Surrogate-model predictions for possibly hypothetical materials (not simulated directly)

When orthorhombic Ag$_5$LaMg$_7$ (No. 44) is calculated with ML-r2SCAN, quasi-harmonic to first order, the mean linear thermal expansion at 300 K by r2SCAN is 17.8 10⁻⁶/K.

We ran ML-r²SCAN on the orthorhombic IrPtSn$_2$ (001) surface (No. 51) and found that its surface energy is 1.16 J/m².